According to ML-r2SCAN, F in Ta at 900 K has a free energy of segregation to grain boundaries of -1.36 eV.

At the ML-r2SCAN level, the Co host with Mn solute at T = 800 K shows a free energy of segregation to grain boundaries of -0.25 eV.